# Output of a DFT surrogate for possibly hypothetical materials

With an ML model of the study of a defect (r2SCAN, against HSE06's band edges), we obtain for the N(O) defect in O3W in Pnma (remark: further charges may be stable) a defect's formation energy in mid-gap, under the growth that favours it of 3.15 eV.

Calculations on O vacancy in BiInO4 in P2/c with an ML model of the study of a defect (r2SCAN, against HSE06's band edges) (remark: further charges may be stable) yield a defect's formation energy in mid-gap, under the growth that favours it of -0.03 eV.

With ML-r2SCAN+rVV10 with HSE06 band edges, we obtain for the V(Sn) defect in F7Na3Sn in Cm (in the growth environment that most promotes this defect) (remark: further charges may be stable) a formation energy with Fermi level in mid gap of 4.84 eV.

With ML-r2SCAN with HSE06 band edges, we obtain for Ac vacancy in K3AcSb2O6 in P-3m1 (in the growth that favours it most) (remark: further charges may be stable) a formation energy with Fermi level in mid gap of 3.16 eV.